LaC [I4/mmm, #139], (C_La + La_C) defect complex, charge: 0
functional: ML-r2SCAN
antisite pair formation energy (nearby sites): 7.20 eV

Hf2VO6 [P42/mnm], Hf and V on each other's sites, charge: 0
functional: ML-r²SCAN+U
antisite pair formation energy (nearby sites): 0.23 eV

SrCaScNbO₆ [P2₁/c, #14], (Nb_Sc + Sc_Nb) defect complex, charge: 0
functional: ML-r2SCAN
antisite pair formation energy (nearby sites): 1.10 eV

Li₃LaS₃ [R-3, #148], (S_La + La_S) defect complex, charge: 0
functional: ML-r2SCAN
antisite pair formation energy (nearby sites): 6.59 eV

ZnCr₂W [Imm2, #44], (Cr_W + W_Cr) defect complex, charge: 0
functional: ML-r2SCAN
antisite pair formation energy (nearby sites): -0.11 eV

ZnCu3 [Pm-3m], Zn and Cu on each other's sites, charge: 0
functional: ML-r2SCAN
antisite pair formation energy (nearby sites): 0.18 eV

Bi3AuS6 [P21/m], Bi and Au on each other's sites, charge: 0
functional: ML-r²SCAN+rVV10
antisite pair formation energy (nearby sites): 0.78 eV

Ca₂MnRbO₅ [Ima2, #46], (Rb_Mn + Mn_Rb) defect complex, charge: 0
functional: ML-r²SCAN+U
antisite pair formation energy (nearby sites): 5.17 eV

MnAm₂N₃ [Immm, #71], (Am_Mn + Mn_Am) defect complex, charge: 0
functional: ML-r2SCAN
antisite pair formation energy (nearby sites): 2.55 eV

Sc₅Ge₄ [P4/mmm, #123], (Sc_Ge + Ge_Sc) defect complex, charge: 0
functional: ML-r2SCAN
antisite pair formation energy (nearby sites): 3.14 eV

Ca2AuC [Cmcm], Au and Ca on each other's sites, charge: 0
functional: ML-r2SCAN
antisite pair formation energy (nearby sites): 2.64 eV

Mg₄CdGa₃P₃S₁₇ [P2₁/c, #14], (P_S + S_P) defect complex, charge: 0
functional: ML-r2SCAN
antisite pair formation energy (nearby sites): 3.30 eV

Ba₄Al₂GaNO₇ [Cmc2₁, #36], (Ga_N + N_Ga) defect complex, charge: 0
functional: ML-r2SCAN
antisite pair formation energy (nearby sites): 5.63 eV

SrNbSn₃Ir₂O₁₁ [P1, #1], (Sn_Sr + Sr_Sn) defect complex, charge: 0
functional: ML-r2SCAN
antisite pair formation energy (nearby sites): 1.84 eV

VW₃ [Fm-3m, #225], one vanadium and one tungsten atom with their lattice sites swapped, charge: 0
functional: ML-r2SCAN
antisite pair formation energy (nearby sites): -0.02 eV

Sr₂Pd₂Zn [C2/c, #15], (Zn_Pd + Pd_Zn) defect complex, charge: 0
functional: ML-r2SCAN
antisite pair formation energy (nearby sites): 0.73 eV

CrN (chromium mononitride) [P-6m2, #187], (N_Cr + Cr_N) defect complex, charge: 0
functional: ML-r2SCAN
antisite pair formation energy (nearby sites): 10.03 eV

α-silver orthovanadate, one silver and one vanadium atom with their lattice sites swapped, charge: 0
functional: ML-r2SCAN
antisite pair formation energy (nearby sites): 3.32 eV

ScAlGeO₅ [Pbam, #55], (Al_Ge + Ge_Al) defect complex, charge: 0
functional: ML-r2SCAN
antisite pair formation energy (nearby sites): 0.49 eV

Sr₄Be₂GeSi₃O₁₄ [Cm, #8], (Sr_Si + Si_Sr) defect complex, charge: 0
functional: ML-r2SCAN
antisite pair formation energy (nearby sites): 5.57 eV

PdRuSi [Ima2, #46], (Ru_Pd + Pd_Ru) defect complex, charge: 0
functional: ML-r2SCAN
antisite pair formation energy (nearby sites): 0.26 eV

CdBeSe₂ [I-42d, #122], (Cd_Be + Be_Cd) defect complex, charge: 0
functional: ML-r²SCAN+rVV10
antisite pair formation energy (nearby sites): 0.30 eV

Y₄SnSeS₂ [P2/m, #10], (Se_S + S_Se) defect complex, charge: 0
functional: ML-r2SCAN
antisite pair formation energy (nearby sites): 0.03 eV

ZrNi₅ [F-43m, #216], (Zr_Ni + Ni_Zr) defect complex, charge: 0
functional: ML-r2SCAN
antisite pair formation energy (nearby sites): 2.12 eV

IrV₂Se₆ [C2/m, #12], one vanadium and one iridium atom with their lattice sites swapped, charge: 0
functional: ML-r2SCAN
antisite pair formation energy (nearby sites): 0.29 eV

BaGe₂As₂ [P4₂mc, #105], (Ba_Ge + Ge_Ba) defect complex, charge: 0
functional: ML-r2SCAN
antisite pair formation energy (nearby sites): 3.89 eV

ordered Ga₀.₇₅Al₀.₂₅Sb [P-43m, #215], (Al_Ga + Ga_Al) defect complex, charge: 0
functional: ML-r²SCAN+rVV10
antisite pair formation energy (nearby sites): -0.01 eV

KLaSiS₄ [Pnma, #62], (La_K + K_La) defect complex, charge: 0
functional: ML-r²SCAN+rVV10
antisite pair formation energy (nearby sites): 1.82 eV

NASICON-type CaHf₄(PO₄)₆, (Ca_Hf + Hf_Ca) defect complex, charge: 0
functional: ML-r2SCAN
antisite pair formation energy (nearby sites): 3.32 eV

Ba₂Pd₂Zn₃ [C2/m, #12], (Zn_Pd + Pd_Zn) defect complex, charge: 0
functional: ML-r2SCAN
antisite pair formation energy (nearby sites): 0.54 eV

Mn2FeB4 [Pmmm], Mn and B on each other's sites, charge: 0
functional: ML-r2SCAN
antisite pair formation energy (nearby sites): 4.11 eV

HfCl2 [Cmcm], Cl and Hf on each other's sites, charge: 0
functional: ML-r2SCAN
antisite pair formation energy (nearby sites): 5.44 eV